# Output of a DFT surrogate for real and hypothetical materials (not simulated directly)

formula & symmetry & theory & crystallographic density D_x [g/cc] \\
\hline
VRe3ON7H4 & No. 156 & ML-r²SCAN+rVV10 & 8.60 \\